A fitted model's guesses

We ran ML-r2SCAN+rVV10 on tetragonal BaCu2O2 (001) on cubic HfO2 (111), fit 2 (remark: this method failed a lab check) and found that its work of interfacial separation is 0.9 J/m^2.

We ran ML-r2SCAN+rVV10 on orthorhombic In4Se3 (010) on cubic PbS (100) (remark: this method failed a lab check) and found that its work of interfacial separation is 0.3 J/m^2.

When tetragonal BaNb7O9 (001) on hexagonal Co (10-11) is calculated with ML-r2SCAN+rVV10 (remark: this method failed a lab check), the work of interfacial separation is 1.9 J/m^2.

We ran ML-r2SCAN+rVV10 on rhombohedral Sr3P2O8 (01-12) on tetragonal CuGaSe2 (101) (remark: this method failed a lab check) and found that its work of interfacial separation is 0.7 J/m^2.

We ran ML-r2SCAN+rVV10 on hexagonal AuSn (10-11) on MgGe2O5 (10-1) (P-1) (remark: this method failed a lab check) and found that its work of interfacial separation is 0.9 J/m^2.

We ran ML-r2SCAN+rVV10 on rutile IrO2 (101) on rock-salt NiO (100) (remark: this method failed a lab check) and found that its work of interfacial separation is 2.5 J/m^2.

We ran ML-r2SCAN+rVV10 on rock-salt LiH (100) on SiC (110) (F-43m) (remark: this method failed a lab check) and found that its work of interfacial separation is 1.4 J/m^2.

When R-3m PtCoO2(0001) on P-3m1 Co2AlSi2(0001), fit 2 is calculated with ML-r2SCAN+rVV10 (remark: this method failed a lab check), the work of interfacial separation is 5.9 J/m^2.